ML-r2SCAN predicts that ZrHf2Zn2 (P4/mbm, tetragonal) has a lowest bare plasma energy over all polarisations of 2.82 eV.

ML-r2SCAN gives V2CuLa (P3m1, trigonal) a lowest bare plasma energy over all polarisations of 2.04 eV.

ML-r²SCAN+rVV10 predicts that Te12P2Pt2RhAu (P4/mmm, tetragonal) has a lowest bare plasma energy over all polarisations of 2.09 eV.

ML-r2SCAN predicts that SrAcNi2P2 (P63/mmc, hexagonal) has a lowest bare plasma energy over all polarisations of 0.67 eV.

ML-r2SCAN gives PdBiSb (Pmn21, orthorhombic) a lowest bare plasma energy over all polarisations of 4.36 eV.

ML-r2SCAN predicts that V2Ru3Pt3 (Pmmm, orthorhombic) has a lowest bare plasma energy over all polarisations of 4.55 eV.

ML-r2SCAN gives Mg2Si3P (P63/mmc, hexagonal) a lowest bare plasma energy over all polarisations of 2.73 eV.

ML-r2SCAN gives CaRuSi3 (I4mm, tetragonal) a lowest bare plasma energy over all polarisations of 4.13 eV.

ML-r2SCAN gives PbRhIn5 (P4/mmm) a lowest bare plasma energy over all polarisations of 5.31 eV.

ML-r2SCAN predicts that Y3Ga8Mo2Pt15 (P2/m) has a lowest bare plasma energy over all polarisations of 2.01 eV.

ML-r2SCAN predicts that Ca2ScSi (P4/mmm, tetragonal) has a lowest bare plasma energy over all polarisations of 2.06 eV.

ML-r2SCAN predicts that Y2Ir4ZnAs3 (P-4m2) has a lowest bare plasma energy over all polarisations of 2.80 eV.

ML-r2SCAN gives Mn2SnPt12Au3 (Fm-3m, cubic) a lowest bare plasma energy over all polarisations of 3.80 eV.

ML-r2SCAN gives Ti3SiC2 (P63/mmc) a lowest bare plasma energy over all polarisations of 4.10 eV.

ML-r2SCAN gives Sc5Nb2CoAu (Amm2, orthorhombic) a lowest bare plasma energy over all polarisations of 1.74 eV.

ML-r2SCAN gives LaRh4Zn5 (P4/mmm, tetragonal) a lowest bare plasma energy over all polarisations of 2.77 eV.